# Surrogate-model predictions for real and hypothetical materials (not first-principles results)

When RbCr5S8 (C2/m) is calculated with ML-DFT-r2SCAN, the rigidity modulus is 40.4 GPa.